Q: What does ML-r²SCAN shifted to the HSE06 gap give for Sr<sub>4</sub>PtO<sub>6</sub> (R-3c, rhombohedral)?
A: The ordinary refractive index at 589 nm is 2.1.